Surrogate-model predictions (not simulated directly)

ML-r2SCAN+rVV10 predicts that Fm-3m TaN(100) on P4/nmm Ta2Se(001) has a V_CPD of -0.6 eV.